Predictions of a model fitted to DFT for real and hypothetical materials (not first-principles results).

compound  space group  method  result
orthorhombic SnNi₂Ca  #51  ML-r2SCAN meta-GGA  ε2 at 0.5 eV excluding the intraband (Drude) term 67
tetragonal Sn₃Co₃LiAs₅  #107  ML-r2SCAN meta-GGA  ε2 at 1.5 eV excluding the intraband (Drude) term 25.0